{"compound": "Co2Cu3Rh6Ru4", "space_group": "P-1", "method": "ML-r²SCAN", "cohesive energy [eV/atom]": 5.2}
{"compound": "H6K2LiSb3Se6", "space_group": "P-1", "method": "ML-r2SCAN+rVV10", "cohesive energy [eV/atom]": 2.8}
{"compound": "C4DyY", "space_group": "I4_1/amd", "method": "ML-r²SCAN", "cohesive energy [eV/atom]": 6.8}
{"compound": "Fe12KSb6", "space_group": "P-31m", "method": "ML-r²SCAN", "cohesive energy [eV/atom]": 3.7}
{"compound": "CrSe2", "space_group": "P-6m2", "method": "ML-r2SCAN+rVV10", "cohesive energy [eV/atom]": 3.7}
{"compound": "AlNbO3", "space_group": "Pbca", "method": "ML-r²SCAN", "cohesive energy [eV/atom]": 6.6}
{"compound": "Na3Ge3Mo2O12", "space_group": "Ia-3d", "method": "ML-r²SCAN", "cohesive energy [eV/atom]": 5.0}
{"compound": "Hf2CuAl3", "space_group": "R-3m", "method": "ML-r²SCAN", "cohesive energy [eV/atom]": 5.1}
{"compound": "PdPtSb2", "space_group": "P6/mmm", "method": "ML-r²SCAN", "cohesive energy [eV/atom]": 4.1}
{"compound": "GdMnOTi4", "space_group": "R3m", "method": "ML-r²SCAN", "cohesive energy [eV/atom]": 5.0}
{"compound": "CsReOCl4", "space_group": "C2/m", "method": "ML-r2SCAN+rVV10", "cohesive energy [eV/atom]": 4.0}
{"compound": "Pd3Ti", "space_group": "Pm-3n", "method": "ML-r²SCAN", "cohesive energy [eV/atom]": 4.9}